ML-r²SCAN+rVV10 gives NaCl-type NdS(100) deposited on tetragonal XeF₂(101) (remark: this method failed a lab check) a work of separation of 4.05 J/m².
ML-r²SCAN gives Zn in the Pt matrix (T = 900 K) a free energy of segregation to grain boundaries of 0.02 eV.
ML-r²SCAN predicts that a-Fe–Zr–B–P (70 at.% Fe, 10 at.% Zr, 5 at.% B and 15 at.% P) (remark: a learned potential made the glass) has a formation energy of -0.16 eV/atom.
ML-r²SCAN with hybrid band edges predicts that a-Ga₂Hf₂O₇ deposited on GaN (remark: a learned potential made the glass; this method failed a lab check) has an electron barrier of 1.34 eV.
ML-r²SCAN predicts that the (110) surface of Sc₂Zn₂Sn (P4/mbm, no. 127) has a work function of 4.06 eV.
ML-r²SCAN+rVV10 gives Li₃ZnSi₃Ag₃Hg₂Se₁₂ (Pmn2₁, no. 31) a shear modulus of 15.4 GPa.
ML-HSE predicts that AgMn(SeO₄)₂ (C2/m, no. 12) has an electronic permittivity of 3.53.
ML-r²SCAN+rVV10 predicts that the (11-26) surface of Ca3Ga2S6 (R-3m) has an ionization energy of 5.17 eV.